Surrogate-model predictions

polar orthorhombic hafnium dioxide [Pca21, no. 29], Na_Hf-N_O
functional: ML-predicted HSE06
remark: shallow levels aren't counted
(1+/0) thermodynamic transition level above the valence band edge: 1.98 eV

β-gallia, Y_Ga-P_O
functional: estimated HSE06
Eb (isolated defects minus complex) for (P_O–Y_Ga) (q = +5) formed from P_O (q = +5) + Y_Ga (q = 0): -0.02 eV

wurtzite zinc(II) oxide [P63mc, no. 186], Hf_Zn-Cl_O
functional: ML-estimated HSE06
Eb (isolated defects minus complex) for neutral defects: -1.31 eV

α-quartz SiO2 [P3221], P on Si's site next to interstitial Cu
functional: surrogate HSE06
remark: shallow levels aren't counted
(3+/2+) thermodynamic transition level above the valence band edge: 0.64 eV

wurtzite gallium(III) nitride [P63mc, no. 186], K_i-F_N
functional: ML-predicted HSE06
remark: shallow levels aren't counted
(3+/1+) thermodynamic transition level above the valence band edge: 1.99 eV

rhombohedral perovskite lanthanum aluminum oxide, O_i-Vac_Al
functional: ML-predicted HSE06
remark: shallow levels aren't counted
(3-/5-) thermodynamic transition level above the valence band edge: 3.82 eV

carborundum [F-43m, no. 216], diffusion of C-site As via C vacancies, 3C, q = +1
functional: estimated HSE06
migration barrier: 5.6 eV

rutile SnO2 [P42/mnm], Al on Sn's site next to Sr on Sn's site
functional: surrogate HSE06
Eb (isolated defects minus complex) for (Al_Sn–Sr_Sn) (q = -2) formed from Al_Sn (q = -1) + Sr_Sn (q = -1): 0.4 eV